Estimates, from a fitted model

For LaAl7Au3 (R-3c): ML-estimated lattice parameter a ≈ 8.30 Å